Output of a DFT surrogate for possibly hypothetical materials

Formula & Symmetry & System & Functional & Remark & Result \\
\hline
Ba6Ga3Ni4Au3 & P-1 & - & ML-r²SCAN & - & σ$_{abs}$/V for a small spherical nanoparticle in water at λ = 700–1350 nm 6.87 μm²/μm³ \\
Sb2SiNH3F14 & P21/m & - & ML-r2SCAN+rVV10 shifted to the HSE06 gap & - & Δn (long-wavelength limit) 0.0178 \\
VC(110) with a CoAl(110) overlayer & - & - & ML-r2SCAN+rVV10 & this method failed a lab check & work of adhesion (lesser of the work of separation and twice the metal surface energy) 4.35 J/m^2 \\
Mn$_2$Hf$_4$CaSrSe$_{12}$ & P2$_1$ & - & ML-r²SCAN & - & F$_{vib}$ including zero-point energy at 600 K -194 meV per atom \\
ZrV$_2$Te$_{21}$Pd$_{15}$ & P6$_3$/mmc & - & ML-PBEsol & - & unsigned degree of spin polarisation at E$_F$ 1.7 % \\
ZnMn$_2$V & P4/mmm & - & ML-r²SCAN & - & bulk resistivity times mean free path along the axis where the product is largest 35.6 ×10⁻¹⁶ Ω m² \\
GaSb/In0.625Al0.1875Ga0.1875As0.1875P0.8125 on InP(001) & - & - & ML-HSE06+SOC & - & estimated band gap of the first layer 0.65 eV \\
Co$_3$Cr & P6$_3$/mmc & - & ML-r²SCAN & - & highest phonon frequency ω$_{max}$ 319 1/cm \\
YSeO$_3$F & P2$_1$/m & - & ML-r²SCAN & - & electron mass parallel to the c-axis 2.19 mₑ \\
LiPa2UO8 & F222 & at 300 K & ML-r²SCAN & - & median MFP of heat-carrying phonons 21.7 nm \\
pyrite-type SiN$_2$ & - & - & ML-r²SCAN & - & electron effective mass including polaronic renormalisation 1.04 mₑ \\
RhWO4 & I41md & - & ML-r2SCAN+U shifted to the HSE06 gap & - & RI at 589 nm (along c) 3.53 \\
C$_6$H$_{26}$N$_4$O$_{10}$S$_2$ & Cc & - & ML-r2SCAN+rVV10 shifted to the HSE06 gap & - & estimated E$_{onset}$ − E$_g$ 0.284 eV \\
ScCoS3 & R-3 & - & ML-r2SCAN+U & - & average acoustic velocity 4.18 km s⁻¹ \\
AgSbO$_4$ & P$\bar{1}$ & - & ML-r2SCAN+U & - & bulk modulus of elasticity 70 GPa \\
MnTe$_2$N$_5$ & Pbcn & - & ML-r2SCAN+U shifted to the HSE06 gap & - & estimated E$_{onset}$ − E$_g$ 0.209 eV \\